ML-DFT-r2SCAN predicts that intermetallic YSc2Fe9 in R-3m has a plasma energy ħω_p of 3.21 eV.

ML-DFT-r2SCAN gives Al8 Ga2 In3 Ir1 V20 in Pmmm a plasma energy ħω_p of 1.68 eV.